## monolayer SnO on MoSi2(110)
ML-r2SCAN+rVV10 results
energy per unit area to separate the interface into unrelaxed slabs: 1.30 J m⁻²

## monolayer BiOCl on Au(111)
ML-r2SCAN+rVV10 results
energy per unit area to separate the interface into unrelaxed slabs: 0.38 J m⁻²

## WSi2N4 monolayer supported on PdBi2
ML-r2SCAN+rVV10 results
energy per unit area to separate the interface into unrelaxed slabs: 0.31 J m⁻²

## arsenene monolayer supported on Pb(111)
ML-r2SCAN+rVV10 results
energy per unit area to separate the interface into unrelaxed slabs: 0.41 J m⁻²

## WS2 monolayer supported on TiN(100)
ML-r2SCAN+rVV10 results
energy per unit area to separate the interface into unrelaxed slabs: 0.66 J m⁻²

## InSe monolayer supported on CoSi2(111)
ML-r2SCAN+rVV10 results
energy per unit area to separate the interface into unrelaxed slabs: 0.32 J m⁻²

## MoSe2 monolayer supported on VSe2
ML-r2SCAN+rVV10 results
energy per unit area to separate the interface into unrelaxed slabs: 0.32 J m⁻²

## WSSe monolayer (S side down) supported on Mg(10-10)
ML-r2SCAN+rVV10 results
energy per unit area to separate the interface into unrelaxed slabs: 0.56 J m⁻²

## WS2 monolayer supported on VS2
ML-r2SCAN+rVV10 results
energy per unit area to separate the interface into unrelaxed slabs: 0.32 J m⁻²

## GeSe monolayer supported on Cd(10-10)
ML-r2SCAN+rVV10 results
energy per unit area to separate the interface into unrelaxed slabs: 0.55 J m⁻²

## ZrS2 monolayer supported on CoSi2(110)
ML-r2SCAN+rVV10 results
energy per unit area to separate the interface into unrelaxed slabs: 0.78 J m⁻²

## PbI2 monolayer supported on Pb(111)
ML-r2SCAN+rVV10 results
energy per unit area to separate the interface into unrelaxed slabs: 0.25 J m⁻²

## monolayer h-BN on Nb2CS2
ML-r2SCAN+rVV10 results
energy per unit area to separate the interface into unrelaxed slabs: 0.30 J m⁻²

## WSi2N4 monolayer supported on Zn(10-10)
ML-r2SCAN+rVV10 results
energy per unit area to separate the interface into unrelaxed slabs: 0.35 J m⁻²

## TiS3 monolayer supported on Bi(0001)
ML-r2SCAN+rVV10 results
energy per unit area to separate the interface into unrelaxed slabs: 0.35 J m⁻²

## ZrNCl monolayer supported on HfTe2
ML-r2SCAN+rVV10 results
energy per unit area to separate the interface into unrelaxed slabs: 0.20 J m⁻²